Task: estimate the ML-r²SCAN result for the Hf–Ni antisite pair in nickel hafnium nitride (Ni₅Hf₃N₈) in R3̄m, No. 166 (charge: 0).
Answer: swap energy ΔE_swap for two nearby atoms 0.48 eV

Q: What does ML-r²SCAN give for the Sb–Mg antisite pair in magnesium antimonide (MgSb₃) in Pm3̄m, No. 221 (charge: 0)?
A: The swap energy ΔE_swap for two nearby atoms is 0.65 eV.

Q: What does ML-r²SCAN+rVV10 give for Ho and K on each other's sites in KHoS2 in R-3m (charge: 0)?
A: The swap energy ΔE_swap for two nearby atoms is 2.63 eV.

Task: estimate the ML-r²SCAN result for the Ir–Rh antisite pair in Ni-Rh-Ir compound Ni₅Rh₅Ir₂ in C2/m, No. 12 (charge: 0).
Answer: swap energy ΔE_swap for two nearby atoms -0.22 eV

Q: What does ML-r²SCAN give for the Li–Ta antisite pair in lithium tantalum selenide (Li₃TaSe₄) in P2/c, No. 13 (charge: 0)?
A: The swap energy ΔE_swap for two nearby atoms is 1.20 eV.

Task: estimate the ML-r²SCAN result for the In–Cd antisite pair in Cd-Pt-In compound CdPt₉In₂ in R3̄m, No. 166 (charge: 0).
Answer: swap energy ΔE_swap for two nearby atoms 0.02 eV

Q: What does ML-r²SCAN give for the Mo–Al antisite pair in Mo-Fe-Al compound MoFe₁₄Al in Cmmm, No. 65 (charge: 0)?
A: The swap energy ΔE_swap for two nearby atoms is 0.02 eV.

Task: estimate the ML-r²SCAN result for the Cu–Si antisite pair in scandium titanium copper silicide (Sc₂Ti₂CuSi) in P4mm, No. 99 (charge: 0).
Answer: swap energy ΔE_swap for two nearby atoms 0.52 eV

Task: estimate the ML-r²SCAN result for Y and V on each other's sites in YVO4 in I41/a (charge: 0).
Answer: swap energy ΔE_swap for two nearby atoms 4.71 eV

Q: What does ML-r²SCAN give for the Fe–Ge antisite pair in D03 Fe₃Ge (charge: 0)?
A: The swap energy ΔE_swap for two nearby atoms is 0.38 eV.

Q: What does ML-r²SCAN give for the Co–Zr antisite pair in Zr-Co compound Zr₄Co₃ in P6/mmm, No. 191 (charge: 0)?
A: The swap energy ΔE_swap for two nearby atoms is 2.10 eV.

Task: estimate the ML-r²SCAN result for the Sb–Zr antisite pair in zirconium antimonide (ZrSb) in I4₁md, No. 109 (charge: 0).
Answer: swap energy ΔE_swap for two nearby atoms 5.14 eV

Task: estimate the ML-r²SCAN result for the Si–Zn antisite pair in yttrium zinc gallium silicide (Y₂Zn₄GaSi₃) in I4mm, No. 107 (charge: 0).
Answer: swap energy ΔE_swap for two nearby atoms -0.06 eV

Q: What does ML-r²SCAN+U give for Cr and Ba on each other's sites in BaGaCr2O8 in P-3 (charge: 0)?
A: The swap energy ΔE_swap for two nearby atoms is 5.52 eV.

Q: What does ML-r²SCAN give for the Si–Rh antisite pair in lithium titanium rhodium silicide (LiTiRhSi) in F4̄3m, No. 216 (charge: 0)?
A: The swap energy ΔE_swap for two nearby atoms is 2.08 eV.

Task: estimate the ML-r²SCAN result for the Mn–Zn antisite pair in Pr-Zn-Mn compound Pr₂Zn₆Mn₃ in P6̄2m, No. 189 (charge: 0).
Answer: swap energy ΔE_swap for two nearby atoms 0.18 eV